Predictions of a model fitted to DFT

According to an ML model of a dielectric-dependent hybrid + SOC, the interface of La$_{x}$Y$_{1-x}$ScO$_{3}$ (x = 0.5) with LaGa$_{x}$Sc$_{1-x}$O$_{3}$ (x = 0.5), pseudomorphic on GdScO$_{3}$(001) (remark: this method failed a lab check) has a valence band offset ΔE$_{v}$ (positive if lower in LaGa$_{0.5}$Sc$_{0.5}$O$_{3}$) of 0.04 eV.

According to an ML model of a dielectric-dependent hybrid + SOC, the interface of PbHf$_{x}$Ge$_{1-x}$O$_{3}$ (x = 0.25) with La$_{0.5}$Bi$_{0.5}$Al$_{0.25}$Sc$_{0.75}$O$_{3}$, pseudomorphic on La$_{0.5}$Y$_{0.5}$ScO$_{3}$(001) (remark: this method failed a lab check) has a valence band offset ΔE$_{v}$ (positive if lower in La$_{0.5}$Bi$_{0.5}$Al$_{0.25}$Sc$_{0.75}$O$_{3}$) of 0.03 eV.

At the ML model of a dielectric-dependent hybrid + SOC level, the interface of Ba$_{x}$Pb$_{1-x}$HfO$_{3}$ (x = 0.5) with PbSnO$_{3}$, pseudomorphic on KTaO$_{3}$(001) (remark: this method failed a lab check) shows a valence band offset ΔE$_{v}$ (positive if lower in PbSnO$_{3}$) of 0.10 eV.

According to an ML model of a dielectric-dependent hybrid + SOC, the interface of SrZrO$_{3}$ with Ba$_{x}$Sr$_{1-x}$ZrO$_{3}$ (x = 0.5), pseudomorphic on BiScO$_{3}$(001) (remark: this method failed a lab check) has a valence band offset ΔE$_{v}$ (positive if lower in Ba$_{0.5}$Sr$_{0.5}$ZrO$_{3}$) of -0.02 eV.

At the ML model of a dielectric-dependent hybrid + SOC level, the interface of β-(Al$_{x}$In$_{1-x}$)$_{2}$O$_{3}$ (x = 0.75) with β-Ga$_{2}$O$_{3}$, pseudomorphic on β-Al$_{1.25}$In$_{0.25}$Ga$_{0.5}$O$_{3}$(010) (remark: this method failed a lab check) shows a valence band offset ΔE$_{v}$ (positive if lower in β-Ga$_{2}$O$_{3}$) of -0.21 eV.

According to an ML model of a dielectric-dependent hybrid + SOC, the interface of BaTiO$_{3}$ with K$_{x}$Ag$_{1-x}$TaO$_{3}$ (x = 0.5), pseudomorphic on GdScO$_{3}$(001) (remark: this method failed a lab check) has a valence band offset ΔE$_{v}$ (positive if lower in K$_{0.5}$Ag$_{0.5}$TaO$_{3}$) of 0.13 eV.

At the ML model of a dielectric-dependent hybrid + SOC level, the interface of BiScO$_{3}$ with SrSnO$_{3}$, pseudomorphic on Ba$_{0.5}$Pb$_{0.5}$HfO$_{3}$(001) (remark: this method failed a lab check) shows a valence band offset ΔE$_{v}$ (positive if lower in SrSnO$_{3}$) of 1.21 eV.

At the ML model of a dielectric-dependent hybrid + SOC level, the interface of PbZr$_{x}$Hf$_{1-x}$O$_{3}$ (x = 0.5) with Ba$_{0.5}$Pb$_{0.5}$Zr$_{0.75}$Ge$_{0.25}$O$_{3}$, pseudomorphic on SrSnO$_{3}$(001) (remark: this method failed a lab check) shows a valence band offset ΔE$_{v}$ (positive if lower in Ba$_{0.5}$Pb$_{0.5}$Zr$_{0.75}$Ge$_{0.25}$O$_{3}$) of 0.37 eV.

At the ML model of a dielectric-dependent hybrid + SOC level, the interface of KTaO$_{3}$ with Sr$_{x}$Pb$_{1-x}$HfO$_{3}$ (x = 0.5), pseudomorphic on PbSnO$_{3}$(001) (remark: this method failed a lab check) shows a valence band offset ΔE$_{v}$ (positive if lower in Sr$_{0.5}$Pb$_{0.5}$HfO$_{3}$) of -0.81 eV.

According to an ML model of a dielectric-dependent hybrid + SOC, the interface of NaSbO$_{3}$ with YLuO$_{3}$, pseudomorphic on CaTiO$_{3}$(001) (remark: this method failed a lab check) has a valence band offset ΔE$_{v}$ (positive if lower in YLuO$_{3}$) of -1.56 eV.

At the ML model of a dielectric-dependent hybrid + SOC level, PbSnO3/LaAl0.5Sc0.5O3 on NdGaO3(001) (remark: this method failed a lab check) shows a valence band offset ΔE$_{v}$ (positive if lower in LaAl$_{0.5}$Sc$_{0.5}$O$_{3}$) of 0.69 eV.

At the ML model of a dielectric-dependent hybrid + SOC level, the interface of β-(Al$_{x}$Ga$_{1-x}$)$_{2}$O$_{3}$ (x = 0.75) with β-(Al$_{x}$Ga$_{1-x}$)$_{2}$O$_{3}$ (x = 0.375), pseudomorphic on β-AlIn$_{0.25}$Ga$_{0.75}$O$_{3}$($\bar{2}$01) (remark: this method failed a lab check) shows a valence band offset ΔE$_{v}$ (positive if lower in β-Al$_{0.75}$Ga$_{1.25}$O$_{3}$) of -0.26 eV.

At the ML model of a dielectric-dependent hybrid + SOC level, the interface of BaZr$_{x}$Ti$_{1-x}$O$_{3}$ (x = 0.25) with KTaO$_{3}$, pseudomorphic on PrScO$_{3}$(001) (remark: this method failed a lab check) shows a valence band offset ΔE$_{v}$ (positive if lower in KTaO$_{3}$) of 0.09 eV.

At the ML model of a dielectric-dependent hybrid + SOC level, the interface of β-AlGaO$_{3}$ with β-Al$_{0.75}$In$_{0.5}$Ga$_{0.75}$O$_{3}$, pseudomorphic on β-AlIn$_{0.25}$Ga$_{0.75}$O$_{3}$($\bar{2}$01) (remark: this method failed a lab check) shows a valence band offset ΔE$_{v}$ (positive if lower in β-Al$_{0.75}$In$_{0.5}$Ga$_{0.75}$O$_{3}$) of -0.51 eV.

According to an ML model of a dielectric-dependent hybrid + SOC, the interface of PbZr$_{x}$Ti$_{1-x}$O$_{3}$ (x = 0.25) with KNbO$_{3}$, pseudomorphic on PbZr$_{0.25}$Ti$_{0.75}$O$_{3}$(001) (remark: this method failed a lab check) has a valence band offset ΔE$_{v}$ (positive if lower in KNbO$_{3}$) of 0.87 eV.

At the ML model of a dielectric-dependent hybrid + SOC level, the interface of AgNbO$_{3}$ with Sr$_{0.5}$Pb$_{0.5}$Hf$_{0.25}$Ti$_{0.75}$O$_{3}$, pseudomorphic on Ba$_{0.5}$Sr$_{0.5}$TiO$_{3}$(001) (remark: this method failed a lab check) shows a valence band offset ΔE$_{v}$ (positive if lower in Sr$_{0.5}$Pb$_{0.5}$Hf$_{0.25}$Ti$_{0.75}$O$_{3}$) of -0.17 eV.

At the ML model of a dielectric-dependent hybrid + SOC level, LaAl0.75In0.25O3/Ba0.5Sr0.5TiO3 on LaAlO3(001) (remark: this method failed a lab check) shows a valence band offset ΔE$_{v}$ (positive if lower in Ba$_{0.5}$Sr$_{0.5}$TiO$_{3}$) of -0.32 eV.

At the ML model of a dielectric-dependent hybrid + SOC level, the interface of PbZr$_{x}$Ti$_{1-x}$O$_{3}$ (x = 0.5) with YInO$_{3}$, pseudomorphic on SrTiO$_{3}$(001) (remark: this method failed a lab check) shows a valence band offset ΔE$_{v}$ (positive if lower in YInO$_{3}$) of 0.86 eV.

At the ML model of a dielectric-dependent hybrid + SOC level, KTa0.5Sb0.5O3/NaTaO3 on K0.5Na0.5Nb0.5Sb0.5O3(001) (remark: this method failed a lab check) shows a valence band offset ΔE$_{v}$ (positive if lower in NaTaO$_{3}$) of -0.26 eV.

At the ML model of a dielectric-dependent hybrid + SOC level, the interface of La₀.₅Bi₀.₅Al₀.₂₅Sc₀.₇₅O₃ with BiSc₀.₇₅Al₀.₂₅O₃ on LaScO₃(001) (remark: this method failed a lab check) shows a valence band offset ΔE$_{v}$ (positive if lower in BiAl$_{0.25}$Sc$_{0.75}$O$_{3}$) of -0.13 eV.

According to an ML model of a dielectric-dependent hybrid + SOC, the interface of β-Al$_{1.25}$In$_{0.25}$Ga$_{0.5}$O$_{3}$ with β-Al$_{x}$In$_{1-x}$GaO$_{3}$ (x = 0.75), pseudomorphic on β-AlGaO$_{3}$(010) (remark: this method failed a lab check) has a valence band offset ΔE$_{v}$ (positive if lower in β-Al$_{0.75}$In$_{0.25}$GaO$_{3}$) of -0.18 eV.

According to an ML model of a dielectric-dependent hybrid + SOC, KNbO3/K0.5Ag0.5NbO3 on PbTiO3(001) (remark: this method failed a lab check) has a valence band offset ΔE$_{v}$ (positive if lower in K$_{0.5}$Ag$_{0.5}$NbO$_{3}$) of -0.40 eV.

At the ML model of a dielectric-dependent hybrid + SOC level, the interface of β-Al$_{0.25}$In$_{0.25}$Ga$_{1.5}$O$_{3}$ with β-Al$_{0.75}$In$_{0.5}$Ga$_{0.75}$O$_{3}$, pseudomorphic on β-AlIn$_{0.25}$Ga$_{0.75}$O$_{3}$(010) (remark: this method failed a lab check) shows a valence band offset ΔE$_{v}$ (positive if lower in β-Al$_{0.75}$In$_{0.5}$Ga$_{0.75}$O$_{3}$) of -0.03 eV.

At the ML model of a dielectric-dependent hybrid + SOC level, β-Al0.5In0.25Ga1.25O3/β-Al1.25Ga0.75O3 on β-Al0.25Ga1.75O3(010) (remark: this method failed a lab check) shows a valence band offset ΔE$_{v}$ (positive if lower in β-Al$_{1.25}$Ga$_{0.75}$O$_{3}$) of 0.17 eV.